Output of a DFT surrogate for possibly hypothetical materials

At the ML-r²SCAN with HSE06's shift level, amorphous K94Ta6 oxide (remark: a learned potential made the glass; this method failed a lab check) shows an estimated Tauc optical gap of 2.99 eV. According to ML-r²SCAN with HSE06's shift, Hf₃₀In₁₉Te₅₁ glass (remark: a learned potential made the glass; this method failed a lab check) has an estimated Tauc optical gap of 1.40 eV. According to ML-r²SCAN with HSE06's shift, 92CaO-8BaO glass (mol%) (remark: a learned potential made the glass; this method failed a lab check) has an estimated Tauc optical gap of 4.15 eV. At the ML-r²SCAN with HSE06's shift level, Ge₂₆Te₄₅Si₂₉ glass (remark: a learned potential made the glass; this method failed a lab check) shows an estimated Tauc optical gap of 0.75 eV. At the ML-r²SCAN with HSE06's shift level, amorphous Hf86La8Ti6 oxide (remark: a learned potential made the glass; this method failed a lab check) shows an estimated Tauc optical gap of 4.63 eV. At the ML-r²SCAN with HSE06's shift level, 38.9La₂O₃-51.4MgO-9.7SiO₂ glass (mol%) (remark: a learned potential made the glass; this method failed a lab check) shows an estimated Tauc optical gap of 5.13 eV. At the ML-r²SCAN with HSE06's shift level, Li₆₀Se₄₀ glass (remark: a learned potential made the glass; this method failed a lab check) shows an estimated Tauc optical gap of 3.19 eV. According to ML-r²SCAN with HSE06's shift, 29.9La₂O₃-51.9TiO₂-18.2SiO₂ glass (mol%) (remark: a learned potential made the glass; this method failed a lab check) has an estimated Tauc optical gap of 4.57 eV. According to ML-r²SCAN with HSE06's shift, amorphous Sn69Ni22Al9 oxide (remark: a learned potential made the glass; this method failed a lab check) has an estimated Tauc optical gap of 2.43 eV. At the ML-r²SCAN with HSE06's shift level, amorphous Ge47Sb16Te30Se7 (remark: a learned potential made the glass; this method failed a lab check) shows an estimated Tauc optical gap of 0.35 eV. At the ML-r²SCAN with HSE06's shift level, 76Ta₂O₅-14La₂O₃-10Al₂O₃ glass (mol%) (remark: a learned potential made the glass; this method failed a lab check) shows an estimated Tauc optical gap of 4.79 eV. According to ML-r²SCAN with HSE06's shift, In₂₃Ge₁₂Se₄₃Sc₂₂ glass (remark: a learned potential made the glass; this method failed a lab check) has an estimated Tauc optical gap of 1.38 eV. At the ML-r²SCAN with HSE06's shift level, amorphous Hf59Y41 oxide (remark: a learned potential made the glass; this method failed a lab check) shows an estimated Tauc optical gap of 5.49 eV. At the ML-r²SCAN with HSE06's shift level, Ga₂₂Bi₁₅Te₆₃ glass (remark: a learned potential made the glass; this method failed a lab check) shows an estimated Tauc optical gap of 0.83 eV. At the ML-r²SCAN with HSE06's shift level, 61BaO-32ZrO₂-7GeO₂ glass (mol%) (remark: a learned potential made the glass; this method failed a lab check) shows an estimated Tauc optical gap of 4.80 eV. At the ML-r²SCAN with HSE06's shift level, 69BaO-31SiO₂ glass (mol%) (remark: a learned potential made the glass; this method failed a lab check) shows an estimated Tauc optical gap of 4.85 eV. At the ML-r²SCAN with HSE06's shift level, 60.7Al₂O₃-21.3ZrO₂-14.8WO₃-3.3La₂O₃ glass (mol%) (remark: a learned potential made the glass; this method failed a lab check) shows an estimated Tauc optical gap of 4.53 eV. According to ML-r²SCAN with HSE06's shift, Si₀.₇₁B₀.₂₉O₁.₄₉₁N₀.₂₄₃ glass (remark: a learned potential made the glass; this method failed a lab check) has an estimated Tauc optical gap of 6.11 eV. At the ML-r²SCAN with HSE06's shift level, amorphous Ag29Ge36Sb35 (remark: a learned potential made the glass; this method failed a lab check) shows an estimated Tauc optical gap of 0.30 eV. According to ML-r²SCAN with HSE06's shift, Ti₀.₅₉Al₀.₄₁O₁.₄₉N₀.₂₀₃ glass (remark: a learned potential made the glass; this method failed a lab check) has an estimated Tauc optical gap of 3.72 eV. According to ML-r²SCAN with HSE06's shift, 64.7TiO₂-11.2La₂O₃-17.6WO₃-6.5Ta₂O₅ glass (mol%) (remark: a learned potential made the glass; this method failed a lab check) has an estimated Tauc optical gap of 4.13 eV. At the ML-r²SCAN with HSE06's shift level, amorphous La47Zr36Al17 oxide (remark: a learned potential made the glass; this method failed a lab check) shows an estimated Tauc optical gap of 5.32 eV. According to ML-r²SCAN with HSE06's shift, Ge₁₃Se₆₇Te₂₀ glass (remark: a learned potential made the glass; this method failed a lab check) has an estimated Tauc optical gap of 1.19 eV. At the ML-r²SCAN with HSE06's shift level, 84.8B₂O₃-5.7La₂O₃-9.5SiO₂ glass (mol%) (remark: a learned potential made the glass; this method failed a lab check) shows an estimated Tauc optical gap of 7.17 eV. According to ML-r²SCAN with HSE06's shift, 61.3Nb₂O₅-21SiO₂-17.7TiO₂ glass (mol%) (remark: a learned potential made the glass; this method failed a lab check) has an estimated Tauc optical gap of 4.20 eV. At the ML-r²SCAN with HSE06's shift level, 76.8TiO₂-17.9ZnO-5.3Ga₂O₃ glass (mol%) (remark: a learned potential made the glass; this method failed a lab check) shows an estimated Tauc optical gap of 4.07 eV. At the ML-r²SCAN with HSE06's shift level, In₃₇As₁₂P₆Te₄₅ glass (remark: a learned potential made the glass; this method failed a lab check) shows an estimated Tauc optical gap of 0.66 eV. At the ML-r²SCAN with HSE06's shift level, amorphous Hf69Cr31 oxide (remark: a learned potential made the glass; this method failed a lab check) shows an estimated Tauc optical gap of 3.84 eV. At the ML-r²SCAN with HSE06's shift level, Hf₀.₅₆Ti₀.₄₄O₀.₃₉₆N₁.₀₇ glass (remark: a learned potential made the glass; this method failed a lab check) shows an estimated Tauc optical gap of 2.82 eV. At the ML-r²SCAN with HSE06's shift level, Si₀.₇₅K₀.₂₂Ca₀.₀₃O₁.₄₇₄N₀.₁₁₁ glass (remark: a learned potential made the glass; this method failed a lab check) shows an estimated Tauc optical gap of 6.01 eV. According to ML-r²SCAN with HSE06's shift, 56.8TiO₂-37.9ZrO₂-5.3La₂O₃ glass (mol%) (remark: a learned potential made the glass; this method failed a lab check) has an estimated Tauc optical gap of 4.25 eV. At the ML-r²SCAN with HSE06's shift level, amorphous Sb6Se72S22 (remark: a learned potential made the glass; this method failed a lab check) shows an estimated Tauc optical gap of 1.49 eV.